Formula, Space group, Functional, Result
triclinic Ba₈Zn₃, P-1, ML-PBEsol, intrinsic resistivity at 300 K 207 μΩ·cm
rhombohedral Ba₄Zr₃GeO₁₂, R3m, ML-HSE06, low-frequency dielectric constant 34.0